Surrogate-model predictions

{"compound": "zinc-blende CdTe", "system": "0 state of the Hf_Cd–V_Cd complex", "method": "surrogate r2SCAN", "migration barrier [eV]": 1.32}